{"compound": "erbium iridium iodide Er₇IrI₁₂", "space_group": "No. 148", "method": "ML-r2SCAN+rVV10", "cohesive energy of the solid [eV/atom]": 4.30}
{"compound": "intermetallic La₂CoSr₂", "space_group": "No. 12", "method": "ML-r²SCAN", "width of the energy range where the principal components of Re ε differ in sign [eV]": 0.000}
{"compound": "intermetallic BaCa₂Zr", "space_group": "No. 147", "method": "ML-r²SCAN", "bulk resistivity × electron mean free path [×10⁻¹⁶ Ω m²]": 53.5}
{"compound": "Ba2Sr3Y6", "space_group": "P-6m2", "method": "ML-r²SCAN", "hydrostatic bulk modulus [GPa]": 21}
{"compound": "FrCdZn₂B₂S₆F", "space_group": "No. 163", "system": "at 300 kelvin", "method": "ML-r²SCAN", "phonon frequency at which cumulative κ_lat reaches 50% of the total [cm-1]": 33.1}
{"compound": "platinum scandium fluoride PtScF₆", "space_group": "No. 2", "method": "ML-r2SCAN and HSE06", "total infrared absorption intensity [km/mol]": 3154}
{"compound": "intermetallic ZrMoAl", "space_group": "No. 38", "method": "ML-r²SCAN", "DFT+SOC formation energy [eV/atom]": -0.34}
{"compound": "zinc molybdenum tungsten oxide ZnMoWO₆", "space_group": "No. 6", "system": "at 300 kelvin", "method": "ML-r2SCAN+U", "κ_lat [W/(m·K)]": 4.2}
{"compound": "intermetallic Ca₂Ni₃Ir", "space_group": "No. 85", "method": "ML-r²SCAN", "reflectance at a wavelength of 450 nm [%]": 52.9}
{"compound": "intermetallic Sr₉Al₂Cr₄", "space_group": "No. 156", "method": "ML-r²SCAN", "zero-point vibrational energy [meV per atom]": 21.1}
{"compound": "Ga₇Ta₃S₉O₉", "space_group": "No. 8", "method": "ML-r2SCAN shifted to the HSE06 gap", "Abbe's number": 17.2}
{"compound": "CrBiBr6", "space_group": "C2", "method": "ML-r2SCAN+rVV10", "net magnetic moment μ [μB/atom]": 0.355}